Estimates, from a fitted model

Columns: ML-estimated highest Γ-point phonon frequency [cm⁻¹]; ML-estimated atomic volume Ω [Å³]; ML-estimated bulk modulus B [gigapascals]
Cr3S 382, 12.56, 140
Cs3BrSe 117, 43.7, 14
Cs3Ta3Si2O13 1121, 15.20, 110
Be2PrLa5B4O17 1356, 12.33, 130
DyNi0.74Sb1.584As0.176 225, 22.2, 90
LiBa2IO6 702, 13.69, 90
KSr2IO6 719, 15.21, 80
KP3CN4O4 1810, 13.73, 36
Zn3V6Ba9SiO29 928, 14.62, 90
CoI3O9 855, 14.57, 35
calcium peroxide 897, 12.15, 110
CsNaMoO4 909, 19.20, 28
Ge3P4 402, 20.5, 52
CsCuI3 164, 39.7, 13
Ca2.97Mg0.03Fe1.96Al0.04Si3O12 962, 10.95, 160
Ti0.99In0.01O2 817, 10.69, 210
SbI3O 588, 34.8, 13
FeBrO 611, 18.41, 33
SnB2 890, 12.39, 130
IrCsC2 1663, 24.0, 41
PrBr2.9I0.1 181, 30.2, 30
Ba2ClNaO6 843, 14.08, 72
rhombohedral ScAl0.99Fe0.01O3 (R-3c, rhombohedral) 734, 9.33, 220
rhombohedral zinc metagermanate (R-3c, rhombohedral) 735, 9.78, 210
Mn0.6Fe0.4CO3 1446, 10.17, 110
Rb3MgNaF6 452, 16.86, 37
Zn0.95Co0.05F2 520, 11.57, 110
barium tetrachloroaluminate 492, 28.6, 15
CaIr0.51Rh0.49O3 672, 11.26, 180
BaH2CBrO3 3210, 14.31, 32
RhNaSe2 234, 20.2, 60
MgYbO2 444, 11.76, 140